Estimates, from a fitted model

Columns: ML-estimated enthalpy of formation from the elements [eV/atom]; ML-estimated volume per atom [Å³ per atom]
N3F4 | -0.52 14.05
PbNa8S6 | -1.11 23.3
Be4Si | 0.02 9.70
Pt2Bi2S7 | -0.34 21.5
cerium monocarbide | -0.47 18.91
ErCe | -0.06 32.5
ZnGe3 | 0.03 20.3
TaBr2N | -1.03 24.1
Nb3.5Ge0.5 | -0.17 17.68
MnZnCo2 | -0.13 12.15
Ga2NiDy | -0.68 17.22
NiGaNd (space group Pnma, No. 62) | -0.58 19.37
Zr0.927Ge0.103Se2 (space group P-3m1) | -1.41 24.9
Cs2O2Sn | -1.58 27.4
Sr3N2 | -0.70 22.8
CrInS3 (space group Pnma) | -0.82 19.34
Ta3Sb5 | -0.25 22.0
Mg2B | -0.09 15.77
potassium tetrafluoroiodate | -2.00 18.49
SiHg2 (space group I4/mmm) | 0.12 22.1
Sn4NiCaLi6Ba3 | -0.52 26.0
hafnium trifluoride | -3.57 16.27
AlCrB (space group Cmcm) | -0.36 10.31
Ag3SbSe3 | -0.18 24.0
Ti4Ge | -0.40 16.67
CuSbH3O5 (space group P-1, No. 2) | -1.20 9.81
Rh3Ge7 | -0.36 16.14
Sc3Al | -0.38 21.7
Pt7Ni2Ga2Mn2 | -0.48 14.22
NaPH2Se3 | -0.40 21.2
Sr4N6O19 | -1.28 13.31
CuKS | -0.88 23.1